Estimated by a model fitted to DFT

Crystal	Space group	System	Functional	Remark	Result
β-Ga2O3	C2/m	Cl on O's site next to Mo on Ga's site	ML-estimated hybrid DFT (HSE06)	-	binding energy (positive if they attract) (Cl_O(+1) + Mo_Ga(0) → Cl_O–Mo_Ga(+1)) 0.02 eV
zinc-blende InP	F-43m	Sb on In's site next to a vacancy of In	ML-estimated hybrid DFT (HSE06)	shallow levels aren't counted	transition level above valence band (+1/0) 0.19 eV
C (carbon)	Fd-3m, no. 227	indium-germanium pair (InC–GeC)	ML-estimated hybrid DFT (HSE06)	-	binding energy (positive if they attract) (Fermi level at mid-gap) -2.33 eV
zincblende zinc sulfide	F-43m, no. 216	zinc-tungsten pair (Zn<sub>i</sub>–W<sub>Zn</sub>)	estimated hybrid DFT (HSE06)	-	binding energy (positive if they attract) (W_Zn(+1) + Zn_i(+2) → W_Zn–Zn_i(+3)) -0.43 eV
rhombohedral LaAlO3	R-3c	S on O's site next to Y on La's site	ML-predicted hybrid DFT (HSE06)	shallow levels aren't counted	transition level above valence band (+6/+4) 0.56 eV
wurtzite gallium nitride	P6<sub>3</sub>mc, no. 186	silicon-chlorine pair (SiGa–ClN)	estimated hybrid DFT (HSE06)	shallow levels aren't counted	transition level above valence band (+3/+1) 2.3 eV
2H-molybdenum disulfide	-	selenium-hafnium pair (SeS–HfMo)	surrogate hybrid DFT (HSE06)	shallow levels aren't counted	transition level below conduction band (-1/-2) 0.83 eV
HfO<sub>2</sub> (hafnium oxide)	Pca2<sub>1</sub>, no. 29	tungsten-niobium pair (WHf–NbHf)	estimated hybrid DFT (HSE06)	shallow levels aren't counted	transition level above valence band (+1/0) 3.81 eV
rutile SnO2	P42/mnm	F on O's site next to Li on Sn's site	estimated hybrid DFT (HSE06)	-	binding energy (positive if they attract) (F_O(+1) + Li_Sn(-1) → F_O–Li_Sn(0)) 1.44 eV
hexagonal lanthanum oxide	P-3m1, no. 164	nickel-silicon pair (Ni<sub>i</sub>–Si<sub>La</sub>)	ML-estimated hybrid DFT (HSE06)	shallow levels aren't counted	transition level above valence band (-1/-2) 4.95 eV
Si (silicon)	Fd-3m, no. 227	interstitial palladium diffusion, diamond-cubic, +1 charge state	estimated DFT (r2SCAN)	-	migration barrier 0.25 eV
BAs (boron arsenide)	F-43m, no. 216	interstitial carbon diffusion, zinc-blende, +2 charge state	ML-estimated hybrid DFT (HSE06)	-	migration barrier 1.29 eV
bixbyite yttrium oxide	-	nickel-zirconium pair (Ni<sub>i</sub>–Zr<sub>Y</sub>)	estimated hybrid DFT (HSE06)	-	binding energy (positive if they attract) (Zr_Y(0) + Ni_i(0) → Zr_Y–Ni_i(0)) 0.5 eV
quartz-type germanium dioxide	-	lithium-zinc pair (Li<sub>i</sub>–Zn<sub>Ge</sub>)	estimated hybrid DFT (HSE06)	shallow levels aren't counted	transition level above valence band (0/-1) 1.63 eV
SiC (silicon carbide)	F-43m, no. 216	interstitial manganese diffusion, 3C, neutral	ML-DFT (r2SCAN)	-	migration barrier 2.39 eV
2H-WS2	P63/mmc	O on S's site next to Ti on W's site	estimated hybrid DFT (HSE06)	shallow levels aren't counted	transition level above valence band (0/-1) 0.2 eV